Machine-learning estimates, not calculations

| crystal | method | remark | work of separation per unit area [J m-2] |
|---|---|---|---|
| tetragonal Nb₅Si₃ (100)/tetragonal K₂PdCl₄ (001) interface | estimated r2SCAN+rVV10 | this method failed a lab check: work of separation | 1.57 |